Predictions of a model fitted to DFT for materials that may not exist (not first-principles results).

Compound, Symmetry, System, Functional, Remark, Result
CuNbS3, Pnma, Mg on Cu's site, ML-r2SCAN with HSE06 band edges, further charges may be stable, transition level above valence band (+1/0) 0.87 eV
double perovskite CaBa2TeO6, -, -, ML-r²SCAN, -, mean linear thermal expansion at 300 K 10.3 ppm/K
Y2MnS2O14Te2, P2_1/c, -, ML-r2SCAN+U and HSE06, -, electronic permittivity 3.15
non-crystalline Se0.72As0.14Al0.09Ga0.05, -, -, an ML model of a learned potential, -, density 4.15 g/cm³
ML WSSe (S side down) in contact with Zn(0001), -, -, ML-r2SCAN+rVV10, -, unrelaxed work of separation 0.45 J/m²
Sn2SrBr6, C2/m, -, ML-r²SCAN, -, bulk modulus 10.6 GPa
Al3CuTa8, Pmmm, "neutral Cu vacancy (VCu), under copper-rich conditions", ML-r²SCAN, -, defect formation energy 2.01 eV
Lu2Se3, Fddd, "Lu migration by the interstitial mechanism, charge: 3, path: the easiest", ML-HSE06 on a learned potential's paths, -, migration barrier 2.13 eV
Pb3Cd3B4O12, P6_3/m, -, ML-r²SCAN, -, mean electron mass 0.82 m_e
non-crystalline scandium silicon oxynitride (Sc0.55Si0.45O1.298N0.285), -, -, ML-r2SCAN+rVV10, a learned potential made the glass, density 3.24 g/cm³
Fe4GaGe14SbP3, I4mm, -, ML-vdW-DF-cx, -, energy of formation -0.08 eV/atom
InCr3MnCsBr10, P2_1/m, -, ML-r2SCAN+U+rVV10, -, hole mass 5.6 m_e